Formula; Space group; Functional; Width of the hyperbolic frequency range [eV]
MnBe12; I4/mmm; ML-r²SCAN; 0.000
CaRh2Al; R-3m; ML-r²SCAN; 0.000
monoclinic Ti19Se12; C2/m; ML-r²SCAN; 0.000
orthorhombic VMoSnIr; Pmmm; ML-r²SCAN; 0.000